1. GeSb2Se4 (2L): ML-r2SCAN+rVV10 (remark: this method failed a lab check) separation work 0.32 J/m²
2. AlNbN2 (P63/mmc): ML-DFT (r2SCAN) (remark: without LO-TO splitting) highest-frequency Γ mode without LO–TO splitting 760 cm-1
3. AgCuMgSiS4 (I-4), Mg_Ag center: ML-hybrid DFT (HSE06) (remark: further charges may be stable) (0/+) level relative to the valence band maximum 2.8 eV
4. ZnAl4O7 (C2/c): ML-DFT (r2SCAN) (remark: without LO-TO splitting) highest-frequency Γ mode without LO–TO splitting 937 cm-1